Al2Ca4Si2O11 (C2), barium atom occupying an oxygen lattice site by ML-r2SCAN with HSE06 band edges (remark: further charges may be stable) => charge-state transition level (0/1-) referenced to the VBM 4.91 eV